Machine-learning estimates, not calculations

At the estimated r²SCAN+rVV10 level, R-3m Bi(0001) on F-43m ZnTe(111)B (remark: this method failed a lab check: work of separation) shows a work of separation of 0.39 J/m².
At the estimated r²SCAN+rVV10 level, Pm-3n Mo3Ga(100) on I-4 ZnAl2Se4(001) (remark: this method failed a lab check: work of separation) shows a work of separation of 1.91 J/m².
According to estimated r²SCAN+rVV10, Ac(110) grown on Si(111) (remark: this method failed a lab check: work of separation) has a work of separation of 2.49 J/m².
According to estimated r²SCAN+rVV10, Zr2Se(100) grown on CoPt(001) has a work of separation of 3.68 J/m².
According to estimated r²SCAN+rVV10, ThTe(110) grown on Nb4AlC3(0001) has a work of separation of 2.68 J/m².
At the estimated r²SCAN+rVV10 level, Se(10-10) grown on ZnV2O6(10-1) shows a work of separation of 0.25 J/m².
According to estimated r²SCAN+rVV10, F-43m TiCoSb(110) on Cmc21 BaZnF4(010) has a work of separation of 0.78 J/m².
According to estimated r²SCAN+rVV10, Pa-3 PdAs2(110) on I4/m Ti4O5(101) has a work of separation of 2.91 J/m².
At the estimated r²SCAN+rVV10 level, HfSi2(001) grown on Pd3B(010) shows a work of separation of 3.3 J/m².
According to estimated r²SCAN+rVV10, Ccce AuSn4(010) on P-6m2 MoC(10-10) has a work of separation of 2.02 J/m².
At the estimated r²SCAN+rVV10 level, YSi(010) grown on SrS2(112) (remark: this method failed a lab check: work of separation) shows a work of separation of 1.73 J/m².
At the estimated r²SCAN+rVV10 level, the Pd(111)/TaN-terminated ε-TaN-type TaN(11−21) interface (remark: this method has passed no lab check, and failed one on pairs that react) shows a work of separation of 3.83 J/m².
At the estimated r²SCAN+rVV10 level, Bi2Al4O9(100) grown on NaCl(110) shows a work of separation of 0.53 J/m².
At the estimated r²SCAN+rVV10 level, HfSe3(001) grown on Mg2Si(111) shows a work of separation of 0.82 J/m².
According to estimated r²SCAN+rVV10, CaO(100) grown on CuAlTe2(110) has a work of separation of 0.61 J/m².
At the estimated r²SCAN+rVV10 level, NaLuS2(10-14) grown on LiCoO2(10-14) shows a work of separation of 0.58 J/m².
At the estimated r²SCAN+rVV10 level, R-3m NaHoS2(0001) on P-3m1 BaMg2As2(0001) shows a work of separation of 0.6 J/m².
According to estimated r²SCAN+rVV10, AlAs(110) grown on GdScO3(001) has a work of separation of 2.04 J/m².
At the estimated r²SCAN+rVV10 level, Pb3O4(110) grown on V2O5(001) shows a work of separation of 0.37 J/m².
According to estimated r²SCAN+rVV10, Mg(0001) grown on Sr2ZnN2(110) (remark: this method failed a lab check: work of separation) has a work of separation of 1.02 J/m².
At the estimated r²SCAN+rVV10 level, HfH2(112) grown on WS2(0001) (remark: this method failed a lab check: work of separation) shows a work of separation of 1.03 J/m².
At the estimated r²SCAN+rVV10 level, Co2Si(100) grown on HfSi2(010) shows a work of separation of 5.53 J/m².
At the estimated r²SCAN+rVV10 level, Tl(0001) on ReB2(11−20) (rhenium diboride structure) (remark: this method has passed no lab check, and failed one on pairs that react) shows a work of separation of 1.99 J/m².
According to estimated r²SCAN+rVV10, the Pd(001)/B-terminated MgB2(0001) interface (remark: this method has passed no lab check, and failed one on pairs that react) has a work of separation of 4.42 J/m².